Estimates for ideal, clean interfaces

crystal & functional & remark & interfacial work of separation [J m⁻²] \\
\hline
P6_3/mmc C(0001)/Pm-3m TiRu(110) interface & ML-predicted r²SCAN+rVV10 & - & 1.3 \\
Fd-3m HfW2(100)/P4/nmm SnO(001) interface & ML-predicted r²SCAN+rVV10 & this method failed a lab check: work of separation & 2.3 \\
Im-3m Na(110)/Cmcm Pd3S(001) interface & ML-predicted r²SCAN+rVV10 & - & 1.7 \\
P6_3/mmc Mg(0001)/P6_3/mmc Ti2InN(0001) interface & ML-predicted r²SCAN+rVV10 & - & 3.1 \\